Estimates, from a fitted model

For each compound: ML-estimated energy gap [electron volts]; ML-estimated Debye temperature [K]; ML-estimated bulk modulus [GPa]
Ge2Br6S, 3.7, 130, 10
PdSO, 1.3, 250, 46
Nd2In4Se7I3Br, 1.8, 160, 27
Cs2Bi8S3, 0.54, 110, 23
BaCaSiS4, 4.1, 270, 39
Rb3NbSe4, 2.5, 140, 16
Mn3B2GeSe8, 1.7, 220, 42
Cs2VKS4, 2.3, 160, 18